Estimated by a model fitted to DFT

At the ML-r2SCAN+rVV10 level, P213 PtAl(110) on Fm-3m Au(110) shows an interfacial work of separation of 2.96 J m⁻². According to ML-r2SCAN+rVV10, Nb₃Sn(100) deposited on TmTl(100) has an interfacial work of separation of 3.07 J m⁻².